trigonal MgO9Ra3Ta2 (P-3m1), (01-12) face
functional: ML-r²SCAN
E_surf: 0.98 J m⁻²